cubic YB6(111) on top of tetragonal Ni3P(110)
functional: ML-r2SCAN+rVV10
remark: this method failed a lab check
work of separation: 2.21 J/m2

phase III KNO3(11-20) on top of X1-La2SiO5(100)
functional: ML-r2SCAN+rVV10
remark: this method failed a lab check
work of separation: 0.60 J/m2

Fm-3m NaI(100) on I-42m Cu2ZnGeS4(001)
functional: ML-r2SCAN+rVV10
remark: this method failed a lab check
work of separation: 0.43 J/m2

tetragonal WO3(001) on top of rhombohedral NaErS2(10-14), coincidence cell 3
functional: ML-r2SCAN+rVV10
remark: this method failed a lab check
work of separation: 0.51 J/m2

cubic PbSe(110) on top of orthorhombic Bi2SiO5(100)
functional: ML-r2SCAN+rVV10
remark: this method failed a lab check
work of separation: 0.72 J/m2

cubic ZrB12(111) on top of hexagonal Ti5Si3(10-10)
functional: ML-r2SCAN+rVV10
remark: this method failed a lab check
work of separation: 6.14 J/m2

δ-NbN(100) on top of tetragonal BiOCl(001)
functional: ML-r2SCAN+rVV10
remark: this method failed a lab check
work of separation: 0.61 J/m2

Pm-3m ScAl3(110) on P-3m1 Pr2O2Se(0001)
functional: ML-r2SCAN+rVV10
remark: this method failed a lab check
work of separation: 1.42 J/m2

hexagonal TiB2(10-12) on top of 1T-PdTe2(0001)
functional: ML-r2SCAN+rVV10
remark: this method failed a lab check
work of separation: 2.43 J/m2

matlockite-type PbBrF(001) on top of B2 TiRe(110)
functional: ML-r2SCAN+rVV10
remark: this method failed a lab check
work of separation: 1.25 J/m2

tetragonal Pd4Se(110) on top of rhombohedral Sr3P2O8(0001)
functional: ML-r2SCAN+rVV10
remark: this method failed a lab check
work of separation: 0.90 J/m2

orthorhombic CrB(010) on top of ErSi6(111) [Pm-3m]
functional: ML-r2SCAN+rVV10
remark: this method failed a lab check
work of separation: 4.01 J/m2

rhombohedral RbLaS2(10-14) on top of orthorhombic Nb3B4(001)
functional: ML-r2SCAN+rVV10
remark: this method failed a lab check
work of separation: 1.52 J/m2

P-4m2 AlInP2(100) [zincblende (110)] on P31c Si3N4(10-10)
functional: ML-r2SCAN+rVV10
remark: this method failed a lab check
work of separation: 2.04 J/m2

bcc Ta(110) on top of trigonal BaMg2As2(0001)
functional: ML-r2SCAN+rVV10
remark: this method failed a lab check
work of separation: 1.85 J/m2

α-SrTa2O6(100) on top of monoclinic TiS3(001)
functional: ML-r2SCAN+rVV10
remark: this method failed a lab check
work of separation: 0.34 J/m2

fcc Pt(111) on top of tetragonal CuBSe2(110)
functional: ML-r2SCAN+rVV10
remark: this method failed a lab check
work of separation: 1.81 J/m2

trigonal La2O2S(01-11) on top of rock-salt NiO(100)
functional: ML-r2SCAN+rVV10
remark: this method failed a lab check
work of separation: 0.99 J/m2

trigonal MgBr2(0001) on top of PbFCl-type LaSF(001)
functional: ML-r2SCAN+rVV10
remark: this method failed a lab check
work of separation: 0.25 J/m2

cubic TaC(100) on top of tetragonal Tb2O2Te(103)
functional: ML-r2SCAN+rVV10
remark: this method failed a lab check
work of separation: 1.19 J/m2

Pnma GeSe(001) on P-4m2 AlInP2(112) [zincblende (110)], fit 2
functional: ML-r2SCAN+rVV10
remark: this method failed a lab check
work of separation: 0.60 J/m2

tetragonal MgF2(100) on top of rhombohedral Ge4As2Te7(0001)
functional: ML-r2SCAN+rVV10
remark: this method failed a lab check
work of separation: 0.18 J/m2

P-3m1 La2O3(01-11) on R-3c AlF3(0001)
functional: ML-r2SCAN+rVV10
remark: this method failed a lab check
work of separation: 1.28 J/m2

I4/mmm Na2HgO2(001) on P42/nmc ZrO2(001), fit 3
functional: ML-r2SCAN+rVV10
remark: this method failed a lab check
work of separation: 0.45 J/m2

rock-salt HoAs(100) on top of cubic SrTl(100)
functional: ML-r2SCAN+rVV10
remark: this method failed a lab check
work of separation: 1.09 J/m2

antiperovskite Ti3AlN(110) on top of hexagonal Mn5Ge3(0001), coincidence cell 2
functional: ML-r2SCAN+rVV10
remark: this method failed a lab check
work of separation: 3.99 J/m2

orthorhombic HfSi2(021) on top of orthorhombic Sr3GeO(100)
functional: ML-r2SCAN+rVV10
remark: this method failed a lab check
work of separation: 1.28 J/m2

antiperovskite Ti3InN(100) on top of orthorhombic ZnGeN2(100)
functional: ML-r2SCAN+rVV10
remark: this method failed a lab check
work of separation: 3.63 J/m2

orthorhombic Ni2Ge(001) on top of tetragonal Ba2ZrO4(001)
functional: ML-r2SCAN+rVV10
remark: this method failed a lab check
work of separation: 1.34 J/m2

antifluorite Li2O(111) on top of TiO2(101) [P4_2/mnm], coincidence cell 2
functional: ML-r2SCAN+rVV10
remark: this method failed a lab check
work of separation: 0.73 J/m2

benitoite-type BaTiSi3O9(0001) on top of InSe(0001) [P6_3/mmc]
functional: ML-r2SCAN+rVV10
remark: this method failed a lab check
work of separation: 0.26 J/m2

cubic LaRh2(110) on top of trigonal Te(10-10)
functional: ML-r2SCAN+rVV10
remark: this method failed a lab check
work of separation: 2.57 J/m2